compound & symmetry & system & method & remark & result \\
\hline
rhombohedral Hf$_{8}$ZrN$_{6}$ & R-3 & (0001) surface & ML-r²SCAN & - & E$_{surf}$ 2.29 J/m2 \\
rhombohedral NiAl$_{2}$O$_{4}$ & R3m & - & ML-r2SCAN+U & - & hole effective mass 5.6 mₑ \\
orthorhombic Mg$_{3}$SnGe$_{2}$ & Cmmm & - & ML-r²SCAN & - & formation enthalpy -0.06 eV/atom \\
orthorhombic RaYCuSe$_{3}$ & Cmcm & (010) surface, from the bulk band edges & ML-r2SCAN+rVV10 & - & IP 2.34 eV \\
orthorhombic CdCl$_{2}$·H$_{2}$O & Pnma & - & ML-r²SCAN & without LO-TO splitting & ω$_{max}$(Γ) 3743 1/cm \\
amorphous As$_{29}$Ge$_{37}$Te$_{34}$ & - & - & ML-r2SCAN+rVV10 & a learned potential made the glass & density (d) 5.29 g cm⁻³ \\
triclinic Se$_{24}$H$_{34}$N$_{2}$O$_{10}$ & P-1 & - & ML-r2SCAN+rVV10 & - & hole effective mass 3.5 mₑ \\
orthorhombic Na$_{2}$SiSe$_{3}$ & Cmc2$_{1}$ & interstitial sodium diffusion, ion charge: 1, path: the easiest & ML-r2SCAN on a learned potential's paths & - & activation barrier for hopping 0.10 eV \\
Al3Sc(111) on LiF(001) (rock salt structure) & - & - & ML-r2SCAN+rVV10 with HSE06 band edges & - & Schottky barrier to the conduction band 5.30 eV \\
orthorhombic KHTiO$_{3}$ & Cmce & - & ML-r²SCAN & - & hole effective mass 4.0 mₑ \\
rhombohedral CdGa$_{4}$As$_{2}$P$_{2}$O & R-3 & (0001) surface & ML-r2SCAN+rVV10 & - & IP 5.18 eV \\
cubic RaSe & Fm-3m & - & ML-r2SCAN+rVV10 & - & Tr(κ$_{L}$)/3 of the isotopically pure material at 300 K (BTE, r2SCAN functional) 7.0 W m⁻¹ K⁻¹ \\
monoclinic Ba$_{2}$YV$_{3}$O$_{11}$ & P2$_{1}$/c & - & ML-r²SCAN & - & hole effective mass 11.1 mₑ \\
tetragonal RaSrCl$_{4}$ & P4/mmm & - & ML-HSE & - & estimated VBM–CBM gap 6.25 eV \\
tetragonal SrGa$_{4}$Sb$_{4}$S & I-4 & (211) surface & ML-r2SCAN+rVV10 & - & E$_{surf}$ 0.62 J/m2 \\
SrAu2BiSb & P21/m & - & ML-r²SCAN & - & plasma frequency 3.68 eV \\
orthorhombic RbNaAgSeCl & Cmc2$_{1}$ & - & ML-optB86b-vdW & - & formation enthalpy -1.16 eV/atom \\
triclinic BaHHf$_{2}$B$_{2}$O$_{8}$F & P1 & - & ML-r²SCAN & - & r2SCAN-calculated ε$_{inf}$ 3.27 \\
tetragonal Na$_{6}$Gd$_{8}$Ti$_{8}$O$_{31}$ & I4/mmm & - & ML-GW (G₀W₀@r2SCAN) & - & estimated VBM–CBM gap 4.31 eV \\
orthorhombic Ce$_{2}$TiInPbO$_{7}$ & Pnma & - & ML-HSE & - & clamped-ion dielectric permittivity ε(∞) 5.27 \\
orthorhombic Sc$_{2}$Al$_{3}$Zn$_{6}$Ga & Pmm2 & - & ML-r²SCAN & - & plasma frequency 4.86 eV \\
Na2PdSe2 & Cmc21 & (110) surface, from the bulk band edges & ML-HSE & - & IP 4.78 eV \\
tetragonal MgLaGaO$_{4}$ & I4mm & - & ML-HSE & - & estimated VBM–CBM gap 4.35 eV \\
hexagonal YN & P6$_{3}$/mmc & - & ML-HSE & - & estimated VBM–CBM gap 1.74 eV \\
amorphous Sn$_{0.6}$In$_{0.22}$Al$_{0.18}$O$_{1.8}$ & - & - & ML-r2SCAN with HSE06's shift & a learned potential made the glass; this method failed a lab check & estimated band gap energy by the Tauc method 2.46 eV \\
orthorhombic NaHf$_{2}$CrCd$_{4}$Fe$_{2}$ & Cmce & - & ML-r²SCAN & - & bulk elastic modulus 65 GPa \\
CuTe (001)/RbNdO$_{2}$ (0001) & - & - & ML-r2SCAN+rVV10 & this method failed a lab check & W$_{sep}$ 0.34 J/m2 \\
film of crystalline Zr$_{3}$ScC$_{4}$ on SiO$_{2}$ & - & - & ML-r²SCAN & a learned potential made the glass; this method failed a lab check & Φ$_{m}$,eff 3.59 eV \\
monoclinic LaWN$_{3}$ & Cm & - & ML-r²SCAN & - & formation enthalpy -1.16 eV/atom \\
zircon-type YCrO$_{4}$ & - & (116) surface, from the bulk band edges & ML-r2SCAN+U & - & IP 5.73 eV \\
ZnTe/In$_{0.1875}$Al$_{0.3125}$Ga$_{0.5}$As$_{0.875}$Sb$_{0.125}$ interface grown on AlSb(110) & - & - & ML-HSE06+SOC & this method failed a lab check & conduction band lineup (In$_{0.1875}$Al$_{0.3125}$Ga$_{0.5}$As$_{0.875}$Sb$_{0.125}$ measured from ZnTe) -1.24 eV \\
SrCa3Zr4O12 & P-1 & (-121) surface, from the bulk band edges & ML-HSE & - & IP 6.76 eV \\